# Predictions of a model fitted to DFT for known or invented materials (not first-principles results)

formula; space group; system; functional; remark; result
tetragonal CaBaAg2Te4; I4mm; (102) face; ML-r2SCAN+rVV10; -; specific surface energy 0.52 J m-2
monoclinic Ca6Cu2Si7; C2/m; Cu and Si on each other's sites, charge: 0; ML-DFT-r2SCAN; -; antisite pair formation energy (nearby sites) 0.59 eV
orthorhombic Pd2Ag3Au; Cmmm; -; ML-DFT-r2SCAN; -; predicted electronic band gap 0.00 eV
tetragonal LaRu2As2; I4/mmm; -; ML-DFT-r2SCAN; -; K_0 108 GPa
Ba(110)/corundum-type In2O3(0001); -; -; ML-r2SCAN+rVV10 with HSE06 band edges; -; electron injection barrier -0.74 eV
Pm-3n Nb3Pt(100)/Fm-3m Cu(111); -; -; ML-r2SCAN+rVV10; this method failed a lab check; work of separation (WoS) 3.67 J m-2
single-layer BiOBr contacted by Td-MoTe2; -; -; ML-r2SCAN+rVV10; -; unrelaxed separation energy per unit area 0.21 J m-2
triclinic SrGdCoMnO6; P1; -; ML-r2SCAN+U; -; average electron effective mass 1.39 m₀